Approximate values: calculated results with some random noise added.

The approximate r2SCAN+rVV10 with HSE06 band edges number for the hole barrier from the lower sheet into the upper of a W0.75Mo0.25S2/ZrSeS heterobilayer (remark: this method failed a lab check: barrier for holes) is about -0.46 eV.
The short answer is that the approximate HSE06 binding energy (positive if they attract) (between neutral defects) for a carbon-for-nitrogen substitution complexed with a titanium-for-silicon substitution in beta-Si3N4 is 0.08 eV.
In the approximate HSE06 description of the sodium–vacancy pair moving on the zinc sublattice in O1 Zn1 (P63mc, wurtzite, triply negative) (remark: The guest and the vacancy have formal charges of one sign, so they may repel, and be kept together only by the definition), the top of the highest hop in which the guest moves is about 0.01 eV.
Approximate HSE06+SOC | the junction between Al0.625Ga0.375As0.9375P0.0625 and aluminum arsenide, strained to AlAs (001) | hole barrier from the first layer into the second | 0.16 eV
Question: For monolayer GaSe on Rh(100) (remark: this method failed a lab check: a barrier's change between two contacts, against spectra), what is the electron barrier in approximate r2SCAN+rVV10 with HSE06 band edges? Answer: about 1.01 eV.
For a δ-NbN(100) contact on rhombohedral alumina(01-12) (remark: this method failed a lab check: a barrier's change between two metals on one substrate), the hole barrier at the approximate r2SCAN+rVV10 with HSE06 band edges level of theory is about 5.2 eV.
For reference, the approximate HSE06 segregation energy (from the interior of Si) for the Si-on-Si0.75Ge0.25(001) heterojunction with Be incorporated on an interfacial Ge or Si lattice site (1.66×10¹⁴ per cm²) (remark: the alloy is an ordered stand-in) is about -0.35 eV.
Turning to Pnma LaCrO3(100) on Pm-3m ScF3(110), the approximate r2SCAN+rVV10 with HSE06 band edges valence offset (film less substrate) amounts to about 4.04 eV.
Property: work of separation; system: tetragonal strontium orthotitanate (001) on top of silicon carbide (100) [F-43m]; approximate r2SCAN+rVV10 value: about 1.38 J/m².
The entry for a sodium-for-strontium substitution complexed with a vacant oxygen site in antiferrodistortive SrTiO3 (remark: sensitive to the host's soft mode; the perfect host can distort, which the reference lacks) records the approximate HSE06 binding energy (positive if they attract) (between neutral defects) as 3.02 eV.
Approximate HSE06 puts the transition level below conduction band (-1/-3) for Ba on Hf's site next to In on Hf's site in monoclinic HfO2 (P21/c) (remark: the host may rearrange around Ba_Hf–In_Hf(-1)) at about 3.66 eV.
Within approximate HSE06, the binding energy (positive if they attract) (Li_Ga(-2) + Mg_Ga(-1) → Li_Ga–Mg_Ga(-3)) for Li on Ga's site next to Mg on Ga's site in wurtzite GaN (P63mc) comes to -1.30 eV.
Approximate r2SCAN with HSE06 band edges electron barrier for Ga2AsSb(001) covered by rhodium dioxide (remark: this method failed its lab check): about 0.65 eV.
